Estimated by a model fitted to DFT

Compound & Theory & Remark & W_sep [J m-2] \\
\hline
film of CrSi2-type NbGe2(10-11) on orthorhombic Si2N2O(110) & estimated r2SCAN+rVV10 & this method failed a lab check: work of separation & 1.62 \\